Estimated by a model fitted to DFT

Crystal & Symmetry & System & Theory & Remark & Result \\
\hline
wurtzite gallium(III) nitride & No. 186 & Ga-Ga pair (Ga_{i}–Ga_{i}) & ML-predicted hybrid DFT (HSE06) & shallow levels aren't counted & trap level Et − Ev (+/0) 2.83 eV \\
monoclinic HfO2 & P21/c & C on O's site next to W on Hf's site & ML-predicted hybrid DFT (HSE06) & shallow levels aren't counted & trap level Et − Ev (2-/3-) 5.64 eV \\
bixbyite indium sesquioxide & - & Ge-Se pair (Ge_{In}–Se_{O}) & ML-predicted hybrid DFT (HSE06) & shallow levels aren't counted & trap level Et − Ev (3+/+) 1.03 eV \\
monoclinic ZrO2 & P21/c & Be on Zr's site next to Li on Zr's site & ML-hybrid DFT (HSE06) & shallow levels aren't counted & trap level Et − Ev (-/2-) 1.78 eV \\
4H-SiC & P63mc & Fe on Si's site next to O on C's site & ML-estimated hybrid DFT (HSE06) & shallow levels aren't counted & trap level Et − Ev (2+/+) 0.06 eV \\
zinc blende ZnSe & No. 216 & Mo-Cr pair (Mo_{Zn}–Cr_{i}) & estimated hybrid DFT (HSE06) & shallow levels aren't counted & trap level Et − Ev (2+/+) 0.82 eV \\
quartz (silicon dioxide) & No. 154 & Ba-Ga pair (Ba_{Si}–Ga_{O}) & ML-hybrid DFT (HSE06) & shallow levels aren't counted & trap level Et − Ev (+/0) 3.65 eV \\
hexagonal germanium oxide & - & Ti-vacancy pair (Ti_{Ge}–V_{Ge}) & ML-estimated hybrid DFT (HSE06) & shallow levels aren't counted & trap level Et − Ev (+/0) 1.13 eV \\
diamond cubic silicon & - & N-K pair (N_{Si}–K_{i}) & ML-hybrid DFT (HSE06) & shallow levels aren't counted & trap level Et − Ev (+/0) 0.14 eV \\
cassiterite (stannic oxide) & - & Li-Mg pair (Li_{Sn}–Mg_{Sn}) & ML-predicted hybrid DFT (HSE06) & shallow levels aren't counted & trap level Et − Ev (2-/3-) 2.04 eV \\
cubic boron arsenide & - & F-Li pair (F_{As}–Li_{i}) & estimated hybrid DFT (HSE06) & shallow levels aren't counted & trap level Et − Ev (0/-) 1.02 eV \\
beta-Ga2O3 & C2/m & Te on O's site next to interstitial C & ML-hybrid DFT (HSE06) & shallow levels aren't counted & trap level Et − Ev (6+/4+) 0.41 eV \\
zinc-blende GaP & F-43m & As on P's site next to Ba on Ga's site & ML-estimated hybrid DFT (HSE06) & shallow levels aren't counted & trap level Et − Ev (0/-) 0.66 eV \\
hexagonal lanthanum(III) oxide & No. 164 & Li-Sr pair (Li_{La}–Sr_{La}) & ML-predicted hybrid DFT (HSE06) & shallow levels aren't counted & trap level Et − Ev (-/3-) 1.52 eV \\
wurtzite aluminum nitride & - & Li-N pair (Li_{Al}–N_{i}) & estimated hybrid DFT (HSE06) & shallow levels aren't counted & trap level Et − Ev (2+/+) 0.89 eV \\
cubic aluminum arsenide & - & Hf-S pair (Hf_{Al}–S_{As}) & estimated hybrid DFT (HSE06) & shallow levels aren't counted & trap level Et − Ev (+/0) 1.8 eV \\
cubic scandium(III) oxide & - & P-Ta pair (P_{O}–Ta_{Sc}) & estimated hybrid DFT (HSE06) & shallow levels aren't counted & trap level Et − Ev (0/-) 4.9 eV \\
beta-silicon nitride & - & Si-Y pair (Si_{N}–Y_{Si}) & surrogate hybrid DFT (HSE06) & shallow levels aren't counted & trap level Et − Ev (3+/2+) 1.24 eV \\
α-SnO & P4/nmm & Ge on Sn's site next to Sc on Sn's site & ML-estimated hybrid DFT (HSE06) & shallow levels aren't counted & trap level Et − Ev (+/-) 0.29 eV \\
zinc blende indium(III) phosphide & No. 216 & B-Ga pair (B_{In}–Ga_{P}) & surrogate hybrid DFT (HSE06) & shallow levels aren't counted & trap level Et − Ev (4+/2+) 0.09 eV \\
zircon (ZrSiO4) & - & Ag-C pair (Ag_{Si}–C_{Zr}) & ML-predicted hybrid DFT (HSE06) & shallow levels aren't counted & trap level Et − Ev (-/2-) 2.3 eV \\
wurtzite zinc(II) oxide & No. 186 & P-Sc pair (P_{O}–Sc_{Zn}) & ML-predicted hybrid DFT (HSE06) & shallow levels aren't counted & trap level Et − Ev (+/0) 0.93 eV \\
ordered Hf0.5Zr0.5O2 & No. 7 & Fe-vacancy pair (Fe_{Hf}–V_{Hf}), an ordered alloy & estimated hybrid DFT (HSE06) & shallow levels aren't counted & trap level Et − Ev (5-/6-) 3.9 eV \\
bromellite (beryllia) & - & W-F pair (W_{Be}–F_{i}) & surrogate hybrid DFT (HSE06) & shallow levels aren't counted & trap level Et − Ev (2+/+) 2.21 eV \\
MgO & Fm-3m & Ga on O's site next to interstitial vanadium (V, which isn't a vacancy) & ML-predicted hybrid DFT (HSE06) & shallow levels aren't counted & trap level Et − Ev (+/0) 4.56 eV \\
2H-molybdenum(IV) sulfide & - & Be-N pair (Be_{Mo}–N_{i}) & ML-predicted hybrid DFT (HSE06) & shallow levels aren't counted & trap level Et − Ev (0/-) 0.32 eV \\
sapphire (aluminium oxide) & - & As-La pair (As_{O}–La_{Al}) & ML-predicted hybrid DFT (HSE06) & shallow levels aren't counted & trap level Et − Ev (2+/+) 2.05 eV \\
InGaZnO4 & P2/m & Be on In's site next to F on O's site, an ordered alloy & ML-hybrid DFT (HSE06) & shallow levels aren't counted & trap level Et − Ev (+/0) 0.36 eV \\
α-calcium fluoride & - & Sc-vacancy pair (Sc_{Ca}–V_{Ca}) & ML-estimated hybrid DFT (HSE06) & shallow levels aren't counted & trap level Et − Ev (0/-) 1.54 eV \\